Task: estimate the ML-r2SCAN with HSE06's shift result for melt-quenched amorphous Ge$_{35}$Te$_{32}$Se$_{33}$ (at.%) (remark: a learned potential made the glass; this method failed a lab check).
Answer: predicted E$_g$ (Tauc) 0.81 eV

Q: What does ML-r2SCAN with hybrid band edges give for the interface between Si$_{0.7}$Ca$_{0.3}$O$_{1.7}$ and Si$_3$Ge (remark: a learned potential made the glass; this method failed a lab check)?
A: The conduction band offset (CBO, barrier for electrons) is 2.76 eV.

Q: What does ML-r2SCAN give for CNRe$_3$ [P42$_1$2, No. 90]?
A: The formation energy is 0.02 eV per atom.

Q: What does ML-r2SCAN+rVV10 give for Cr(110) on SiC(110) (zinc blende structure) (remark: this method failed a lab check)?
A: The ideal work of separation is 3.90 J/m2.

Task: estimate the ML-r2SCAN+rVV10 result for K$_3$Sb(0001) (P6$_3$/mmc)/Zn(0001) (P6$_3$/mmc) (remark: this method failed a lab check).
Answer: ideal work of separation 0.58 J/m2

Q: What does ML-HSE06 give for melt-quenched amorphous SiO$_2$–Y$_2$O$_3$–Sc$_2$O$_3$ (84.4 mol% SiO$_2$, 9.2 mol% Y$_2$O$_3$, 6.4 mol% Sc$_2$O$_3$) (remark: a learned potential made the glass)?
A: The predicted band gap including tail states is 5.86 eV.

Q: What does an ML model of a learned potential give for melt-quenched amorphous AlO$_{1.39}$N$_{0.07}$?
A: The density is 2.96 g/cc.

Q: What does ML-r2SCAN+rVV10 give for melt-quenched amorphous Si$_{43}$Te$_{57}$ (at.%) (remark: a learned potential made the glass)?
A: The density is 4.18 g/cc.

Task: estimate the ML-r2SCAN result for CoGeZn [F$\bar{4}$3m, No. 216].
Answer: rigidity modulus 35.5 GPa

Task: estimate the ML-HSE06 with spin–orbit coupling result for the InAlP (In content 62.5%)–AlGaAs (Al content 81.25%) heterointerface, coherently strained to (001)-oriented InAs (remark: this method failed a lab check).
Answer: conduction band offset ΔE$_c$ (positive if lower in the first layer) -0.07 eV

Q: What does ML-r2SCAN+rVV10 give for melt-quenched amorphous Hf$_{0.68}$Al$_{0.16}$Si$_{0.16}$O$_{0.9}$N$_{0.68}$ (remark: a learned potential made the glass)?
A: The formation energy is -2.63 eV per atom.

Task: estimate the ML-r2SCAN+rVV10 result for arsenene monolayer supported on Bi(0001).
Answer: rigid work of separation 0.30 J/m2